ML estimates for real and hypothetical materials.

Calculations on Ti4Cr6Pt5N5 in P-6 with ML-r2SCAN meta-GGA yield a bulk modulus B of 209 GPa.
With ML-r2SCAN meta-GGA, we obtain for tetragonal ordered Hf1.5Zr0.5Pt in P4mm, tetragonal a bulk modulus B of 158 GPa.